Estimated by a model fitted to DFT

compound & space group & system & theory & remark & result \\
\hline
polar orthorhombic HfO2 & - & substitutional Si on the O site paired with an interstitial H atom at nearest-neighbour distance & ML-estimated HSE06 & - & binding energy (positive if they attract) (Fermi level at the conduction band's bottom) 0.36 eV \\
4H-SiC & - & Ga-on-C substitution directly beside Ga substituting for C & surrogate HSE06 & shallow levels aren't counted & transition level below conduction band (+1/0) 2.4 eV \\
wurtzite GaN & - & Ca_Ga-Y_Ga complex & estimated HSE06 & - & binding energy of the neutral pair -0.01 eV \\
wurtzite AlN & P63mc & Fe occupying one Al site next to Mn occupying one Al site & ML-HSE06 & shallow levels aren't counted & ε(-1/-2) above the valence band maximum 4.06 eV \\
monoclinic ZrO2 & P21/c & substitutional Ga on the O sublattice paired with Sc at a Zr site & surrogate HSE06 & shallow levels aren't counted & transition level above valence band (-1/-2) 3.52 eV \\